Estimated by a model fitted to DFT

4H-SiC, nearest-neighbour configuration of Pt substituting for Si and an extra N atom between lattice sites by ML-HSE06 -> energy gain upon Pt_Si(-1) + N_i(0) → Pt_Si–N_i(-1) 1.43 eV
zinc-blende aluminium arsenide, complex of an interstitial O atom and an interstitial vanadium atom by ML-estimated HSE06 -> binding energy (positive if they attract) (O_i(0) + vanadium_i(+2) → O_i–vanadium_i(+2)) 0.39 eV
cubic InP in F-43m, Mn_In substitutional defect next to N occupying one P site by estimated HSE06 -> fixed-charge binding energy (q = +1) 0.09 eV
monoclinic Ga2O3, Cu on Ga's site next to interstitial O by ML-estimated HSE06 -> pair binding energy (Cu_Ga(0) + O_i(+1) → Cu_Ga–O_i(+1)) 0.83 eV
silicon, Te at a site normally held by Si next to Li at an interstitial site by ML-estimated HSE06 -> binding energy with pair and constituents neutral 0.43 eV
MgO in Fm-3m, nearest-neighbour pair of Te at a site normally held by O and a single Li atom replacing Mg by estimated HSE06 -> energy lowering upon pairing, Li_Mg(0) + Te_O(+3) → Li_Mg–Te_O(+3) 3.12 eV
C-type Y2O3, nearest-neighbour configuration of an extra Na atom between lattice sites and a vacancy on the O sublattice by estimated HSE06 -> complex binding energy, v_O(-1) + Na_i(+1) → v_O–Na_i(0) 0.99 eV
bulk 2H-WSe2, substitutional Cl on the Se sublattice next to In on the W site by estimated HSE06 -> binding energy of the neutral pair 2.09 eV
wurtzite AlN, Hf on Al's site next to Mn on Al's site by estimated HSE06 -> fixed-charge binding energy (q = +2) -0.36 eV
2H-WS2 in P63/mmc, As_W-Si_W complex by ML-estimated HSE06 -> binding energy (positive if they attract) (Fermi level at the valence band's top) 0.11 eV
wurtzite ZnO in P63mc, Na at a site normally held by Zn with the Na_Zn substitutional defect as its nearest neighbour by ML-estimated HSE06 -> pair binding energy at total charge -2 -0.56 eV
crystalline InGaZnO4, with Ga and Zn ordered in rows, Zn_Ga-Na_i complex by surrogate HSE06 -> binding energy for all-neutral constituents 2.93 eV
rutile SnO2 in P42/mnm, C_i-Cu_i pair by surrogate HSE06 -> binding energy (positive if they attract) (C_i(+2) + Cu_i(+1) → C_i–Cu_i(+3)) -0.05 eV
diamond (C), pair made of beryllium on a lattice site and a vanadium interstitial defect by ML-HSE06 -> E$_b$ (> 0 is attractive) for neutral defects 7.45 eV
monoclinic ZrO2, nearest-neighbor pair of a F_O substitution and beryllium on the zirconium site by ML-predicted HSE06 -> neutral complex dissociation energy 4.31 eV
tetragonal SrTiO3 in I4/mcm, nearest-neighbour pair of Nb on the Sr sublattice and the Fe-on-Ti substitution by ML-HSE06 -> neutral-state association energy 2.69 eV
α-quartz SiO2, first-neighbour pair formed by the C-on-Si substitution and Cu at a site normally held by Si by ML-predicted HSE06 -> binding energy (positive if they attract) (between neutral defects) 1.36 eV
monoclinic HfO2, Cu_Hf-F_O complex by ML-estimated HSE06 -> neutral complex dissociation energy 5.38 eV
rutile TiO2 in P42/mnm, tin substituting for titanium paired with zirconium on the titanium site by estimated HSE06 -> binding energy with pair and constituents neutral -0.12 eV
α-Al2O3 in R-3c, complex of Ca on the Al site and Sr at an Al site by ML-HSE06 -> fixed-charge binding energy for Ca_Al(0) + Sr_Al(0) → Ca_Al–Sr_Al(0) 0.93 eV
germanium, nearest-neighbour configuration of Sb at a site normally held by Ge and interstitial Cu by ML-predicted HSE06 -> fixed-charge binding energy for Sb_Ge(+1) + Cu_i(+1) → Sb_Ge–Cu_i(+2) -0.32 eV
BN in F-43m, nearest-neighbour pair of C occupying one N site and the Ca-on-B substitution by ML-estimated HSE06 -> association energy for C_N(+1) + Ca_B(+1) → C_N–Ca_B(+2) 1.99 eV
zinc-blende GaSb, Lu on Ga's site next to Y on Ga's site by surrogate HSE06 -> complex binding energy with E_F at the valence band's top -0.05 eV
HfZrO4 in Pc, Zn on the Hf site paired with a Li interstitial, an ordered alloy by ML-predicted HSE06 -> binding energy (Fermi level at mid-gap) 1.12 eV
wurtzite GaN, complex of the Cr_i defect and an extra F atom between lattice sites at nearest-neighbour separation by ML-HSE06 -> pair binding energy at total charge 0 0.98 eV
zinc-blende CdTe, Ti_Cd-V_Cd complex by ML-estimated HSE06 -> pair binding energy at total charge 0 1.19 eV
CuAu-type InGaAs2, Y atom occupying an In site beside Lu on the In site, an ordered alloy by ML-estimated HSE06 -> binding energy of the 0 complex -0.03 eV
α-quartz GeO2, Lu at a Ge site paired with a Nb atom occupying a Ge site by ML-HSE06 -> pair binding energy at total charge +1 0.57 eV
bixbyite In2O3 in Ia-3, Ti_In-Ni_i pair by estimated HSE06 -> binding energy (positive if they attract) (Ti_In(+1) + Ni_i(+2) → Ti_In–Ni_i(+3)) -0.56 eV
sinoite (Si2N2O), Te_O-Li_i pair by estimated HSE06 -> binding energy when E_F lies at the conduction band's bottom 0.1 eV
rhombohedral LaAlO3 in R-3c, H atom at an interstitial site beside a Re_La substitution by ML-HSE06 -> reaction energy gain for Re_La(+3) + H_i(+1) → Re_La–H_i(+4) 0.19 eV
SiGe, ordered as zinc blende (the real alloy is random), Zn at a Ge site beside substitutional Sn on the Ge sublattice by surrogate HSE06 -> charge-conserving binding energy for Sn_Ge(0) + Zn_Ge(-2) + h⁺ → Sn_Ge–Zn_Ge(-1) 0.14 eV